| compound | theory | remark | electron barrier from the first layer into the second [eV] |
|---|---|---|---|
| KTaO3/Sr0.5Pb0.5HfO3 on K0.5Ag0.5TaO3(001) | an ML model of a dielectric-dependent hybrid + SOC | this method failed a lab check | 1.14 |
| AgNbO3/CaZrO3 (substrate: KTa0.25Nb0.75O3(001)) | an ML model of a dielectric-dependent hybrid + SOC | this method failed a lab check | 2.70 |
| PbTiO3/CaHfxSn1−xO3 (x = 0.5) (substrate: GdScO3(001)) | an ML model of a dielectric-dependent hybrid + SOC | this method failed a lab check | 2.71 |
| La0.5Y0.5InO3/KNbO3 on LaInO3(001) | an ML model of a dielectric-dependent hybrid + SOC | this method failed a lab check | -1.78 |
| SrSnO3/SrZrO3 on PrScO3(001) | an ML model of a dielectric-dependent hybrid + SOC | this method failed a lab check | 1.72 |
| BaxSr1−xZrO3 (x = 0.5)/Ba0.5Ca0.5Sn0.75Ti0.25O3 (substrate: La0.5Bi0.5AlO3(001)) | an ML model of a dielectric-dependent hybrid + SOC | this method failed a lab check | -0.33 |
| PbZrxSn1−xO3 (x = 0.75)/NaNbO3 (substrate: BaSn0.25Ti0.75O3(001)) | an ML model of a dielectric-dependent hybrid + SOC | this method failed a lab check | -0.77 |
| PbHf0.75Ti0.25O3/LaLuO3 on LSAT(001) | an ML model of a dielectric-dependent hybrid + SOC | this method failed a lab check | 3.13 |
| KNbO3/YLuO3 (substrate: KTaO3(001)) | an ML model of a dielectric-dependent hybrid + SOC | this method failed a lab check | 3.77 |
| YxBi1−xGaO3 (x = 0.5)/KTaO3 (substrate: SrTiO3(001)) | an ML model of a dielectric-dependent hybrid + SOC | this method failed a lab check | -1.38 |
| PbHfxGe1−xO3 (x = 0.75)/LaScO3 (substrate: KTaO3(001)) | an ML model of a dielectric-dependent hybrid + SOC | this method failed a lab check | 2.41 |
| LaScO3/BiErO3 (substrate: Ba0.5Pb0.5Zr0.5Sn0.5O3(001)) | an ML model of a dielectric-dependent hybrid + SOC | this method failed a lab check | -1.54 |
| CaZrO3/SrxCa1−xSnO3 (x = 0.5) (substrate: KTaO3(001)) | an ML model of a dielectric-dependent hybrid + SOC | this method failed a lab check | -1.77 |
| BaxCa1−xTiO3 (x = 0.5)/CaZrxTi1−xO3 (x = 0.75) (substrate: KTaO3(001)) | an ML model of a dielectric-dependent hybrid + SOC | this method failed a lab check | 1.07 |
| Ba0.5Sr0.5Zr0.25Hf0.75O3/NaTaO3 (substrate: LaAl0.25Sc0.75O3(001)) | an ML model of a dielectric-dependent hybrid + SOC | this method failed a lab check | -1.47 |
| PbZrO3/BiScO3 (substrate: PbSnO3(001)) | an ML model of a dielectric-dependent hybrid + SOC | this method failed a lab check | -0.11 |